ML-PBEsol gives CsTi2(AsO4)3 (R-3) a modulus of elasticity in shear of 38 GPa.
an ML model of a dielectric-dependent hybrid with spin–orbit coupling gives the SrSnxTi1−xO3 (x = 0.5)/BaxCa1−xTiO3 (x = 0.5) heterojunction, pseudomorphic on Ba0.5Pb0.5TiO3(001) (remark: this method failed a lab check) a conduction-band edge of Ba0.5Ca0.5TiO3 above that of SrSn0.5Ti0.5O3 of -1.4 eV.
ML-r2SCAN+rVV10 gives In2O3-Al2O3-SnO2-WO3 glass (30.4 mol% SnO2, 28.8 mol% Al2O3 and 9.6 mol% WO3, balance In2O3) (remark: a learned potential made the glass) a formation energy of -2.3 eV/atom.
ML-r2SCAN+rVV10 gives P4mm BaTiO3(100) on Fm-3m AgCl(100) (remark: this method failed a lab check) an interface separation energy of 1.0 J/m^2.
ML-r2SCAN gives glassy Ni68La27P5 (remark: a learned potential made the glass) a density ρ of 7.7 g/cc.
ML-r2SCAN+rVV10 gives 2L-CoCl3 (remark: this method failed a lab check) a separation work of 0.21 J/m^2.
ML-HSE06 predicts that the point defect Zn_Ga in Gd3MnGaS7 (P2/m) (remark: further charges may be stable) has a trap level E_t − E_v (−/0) of 0.2 eV.
ML-r2SCAN+rVV10 gives C9H16B10N2 (P-1) an effective mass (holes) of 12 m_e.
ML-PBEsol predicts that the (101) surface of Sc2Fe (Pnma) has a work function Φ of 3.2 eV.
ML-r2SCAN gives U2Al (11-20) (P6/mmm) a work function Φ of 3.6 eV.
ML-r2SCAN predicts that the neutral point defect V_Ru in Nb2RuB2 (P4/mnc) (Ru-rich) has a formation energy of 2.1 eV.
ML-r2SCAN predicts that V2ReSO9 (C2) has an effective mass (holes) of 8 m_e.